crystal, space group, method, reflectance (650 nm) [%]
IrThGe₃, I-4m2, ML-DFT (r2SCAN), 54.5
TaNbGe, P4/nmm, ML-DFT (r2SCAN), 56.1
Al₁₃V, C2/m, ML-DFT (r2SCAN), 76.1
ZnCeH₅, Imm2, ML-DFT (r2SCAN), 21.0